A fitted model's guesses for known or invented materials (not calculations):

When Hf₁₅CO₃₂ (No. 1) is calculated with ML-HSE06, the estimated VBM–CBM gap is 5.75 eV.
When Mo₃Pt₂O₇ (No. 13) is calculated with ML-HSE06, the estimated VBM–CBM gap is 0.00 eV.
When Na₃Cr₄CuGe₂Se₁₂ (No. 12) is calculated with ML-HSE06, the estimated VBM–CBM gap is 0.99 eV.
When Ag8BiRh7S16 (Cm) is calculated with ML-HSE06, the estimated VBM–CBM gap is 1.02 eV.
When Si₂OSe₃ (No. 162) is calculated with ML-HSE06, the estimated VBM–CBM gap is 3.33 eV.
When CoP2Te2O10 (P-1) is calculated with ML-HSE06, the estimated VBM–CBM gap is 4.32 eV.
We ran ML-HSE06 on lithium metaborate (No. 152) and found that its estimated VBM–CBM gap is 9.12 eV.
When Mn₁₅NbFe₆Rh₃ (No. 162) is calculated with ML-HSE06, the estimated VBM–CBM gap is 0.00 eV.
We ran ML-HSE06 on Ba₃Nb₅RuO₁₇ (No. 60) and found that its estimated VBM–CBM gap is 2.21 eV.
We ran ML-HSE06 on S₁₅O₃₂F₂₄ (No. 1) and found that its estimated VBM–CBM gap is 6.95 eV.
When PtTiSF₆ (No. 122) is calculated with ML-HSE06, the estimated VBM–CBM gap is 2.85 eV.
When YbSi₂Pd₄ (No. 62) is calculated with ML-HSE06, the estimated VBM–CBM gap is 0.00 eV.
We ran ML-HSE06 on RbLi2LaCl6 (R3) and found that its estimated VBM–CBM gap is 6.54 eV.
When In₂Sn₂S₅ (No. 12) is calculated with ML-HSE06, the estimated VBM–CBM gap is 0.61 eV.
When Cs12Ag5BiCuTa5Te20Se4 (F222) is calculated with ML-HSE06, the estimated VBM–CBM gap is 0.86 eV.
We ran ML-HSE06 on LiLaZr₂N₄ (No. 166) and found that its estimated VBM–CBM gap is 1.60 eV.
We ran ML-PBE0 on Ag₂BiO₄ (No. 15) and found that its estimated VBM–CBM gap is 1.77 eV.
We ran ML-HSE06 on Zr₃RuN (No. 12) and found that its estimated VBM–CBM gap is 0.00 eV.
We ran ML-HSE06+D3 on magnesium diiodide (No. 72) and found that its estimated VBM–CBM gap is 4.65 eV.
When Ga13SbAs7P7 (R3) is calculated with ML-HSE06, the estimated VBM–CBM gap is 0.84 eV.
When Ni₃Fe₂TeO₉ (No. 158) is calculated with ML-HSE06, the estimated VBM–CBM gap is 3.21 eV.
When Ba₂₃PbW₈O₄₈ (No. 2) is calculated with ML-HSEsol, the estimated VBM–CBM gap is 3.17 eV.
When BaMoO4 (P21/c) is calculated with ML-G0W0 with spin-orbit coupling, the estimated VBM–CBM gap is 6.82 eV.
When B₁₆H₁₁ClN₂O₄ (No. 2) is calculated with ML-HSE06, the estimated VBM–CBM gap is 4.80 eV.